Estimates, from a fitted model

We study PS4Tm, whose ML-estimated longitudinal sound velocity is 4205 m/s.